Estimates for ideal, clean interfaces

ML-estimated r2SCAN+rVV10 run on hexagonal Ti(0001)/orthorhombic Sr₂SnS₄(100) stack (remark: this method failed a lab check: work of separation) finished: ideal work of separation = 2.35 J m-2